A machine-learned model estimated all of the following values to approximate the stated functional; they are not calculations or measurements. Some random noise has been added.

Note on Mo at a site normally held by B with the V_N defect as its nearest neighbour in bulk hexagonal BN (remark: all defects neutral): pair binding energy with ML-HSE06 is 3.9 eV.
Going by ML-HSE06, the neutral complex binding energy for the first-neighbour pair formed by a vacant Se site and Pd occupying one Zn site in ZnSe should be about 2.1 eV.
Within ML-HSE06, the pair binding energy (energy of the isolated neutral defects minus that of the neutral pair) for the nearest-neighbour pair of the Al interstitial and Na substituting for B in BN (F-43m) comes to about 7.4 eV.
According to ML-HSE06, the pair binding strength (energy by which the neutral pair lies below its separate neutral constituents) for Si occupying one Ga site as a nearest neighbour of substitutional Sc on the Ga site in GaSb (F-43m) equals 0.6 eV.
The short answer is that the ML-HSE06 binding energy (drop in energy from two distant neutral defects to one neutral pair) for N occupying one As site with an extra Fe atom between lattice sites as its nearest neighbour in zinc-blende GaAs is about 1.1 eV.
Density functional theory with ML-HSE06 puts the pair stabilization energy (energy saved by combining two neutral defects into a neutral complex) for Te occupying one O site in the first coordination shell of the S-on-O substitution in BeO at 0.3 eV.
With ML-HSE06, the neutral complex binding energy for the nearest-neighbour pair of the Bi_O substitutional defect and a single B atom replacing Cu in Cu2O (Pn-3m) is about 1.6 eV.
For a system consisting of the Te_O substitutional defect next to the V_O defect in HfZrO4 (Pc), the ML-HSE06 binding energy (cost of moving the two defects far apart, all species neutral) is about 1.6 eV.
If you need the pair binding energy (neutral charge states, negative if unbound) for interstitial N paired with interstitial C at nearest-neighbour distance in La2O3, ML-HSE06 gives 3.3 eV.
ML-HSE06 | the nearest-neighbour configuration of C on the O sublattice and the Fe interstitial in Al2O3 (R-3c) | neutral binding energy (referenced to the two isolated neutral defects, positive if pairing is favoured) | about 5.9 eV
Turning to the nearest-neighbour pair of Ni on the Si sublattice and the Cr interstitial in orthorhombic Si2N2O, the ML-HSE06 complex binding energy (sum of the two neutral formation energies minus that of the neutral pair) amounts to 6.40 eV.
Checked the ML-HSE06 binding energy for a vacancy on the Si sublattice directly beside a single Al atom replacing Si in orthorhombic Si2N2O (remark: all defects neutral) and got 2.59 eV.
For Fe at an interstitial site paired with the Br_O substitutional defect at nearest-neighbour distance in TiO2 (I41/amd), the neutral-state binding energy at the ML-HSE06 level of theory is -0.4 eV.
In the case of substitutional Pt on the Ga site adjacent to the V_Ga defect in zinc-blende GaAs, the binding energy (separated minus paired, all defects neutral) from ML-HSE06 is about -0.1 eV.
